Neither calculated nor measured, every value below is a machine-learned model's estimate of what the named method would find. Some random noise has been added.

For the Si_Te-Y_Cd complex in zinc-blende cadmium telluride (F-43m, no. 216), the E_b (energy released on pairing) for neutral pair from neutral constituents expected from estimated HSE06 is 1.39 eV.
For a system consisting of P_B–Scᵢ in cubic BAs, the estimated HSE06 binding energy of the complex (positive means attraction) for neutral defects is 1.0 eV.
According to estimated HSE06, the E_bind (energy cost of separating the pair) for neutral pair from neutral constituents for a vacancy of O next to C on La's site in hexagonal La2O3 (P-3m1) equals about 0.48 eV.
We consider the (P<sub>Zr</sub>–Mo<sub>i</sub>) defect complex in monoclinic zirconium dioxide (P2<sub>1</sub>/c), for which the estimated HSE06 complex binding energy (isolated defects minus complex) for neutral pair from neutral constituents is about 2.7 eV.
The predicted pairing energy (positive if bound) for neutral pair from neutral constituents for an interstitial Zr atom next to an interstitial Zr atom (Zr_{i}–Zr_{i}) in θ-Al2O3 (C2/m), using estimated HSE06, is about 0.49 eV.
This section concerns a complex of a Ca-for-Cu substitution and an interstitial Ti atom in cuprite (Cu2O), whose pairing energy (neutral defects, energy released on pairing) in estimated HSE06 is 1.3 eV.
For a single fluorine atom replacing Se and fluorine at a site normally held by Se on neighbouring sites in single-layer MoSe2, estimated HSE06 gives the pair stabilization energy (energy saved by combining two neutral defects into a neutral complex) as about 0.9 eV.
Note on the complex formed by the Mn interstitial and the vanadium interstitial in 2H-molybdenum disulfide: binding energy of the complex for neutral defects (isolated defects minus complex) with estimated HSE06 is 1.79 eV.
Result for the V$_{N}$–Pd$_{B}$ center in zinc blende boron nitride, estimated HSE06 level, binding energy E$_{b}$ for neutral defects (energy cost of separating the pair): 6.2 eV.
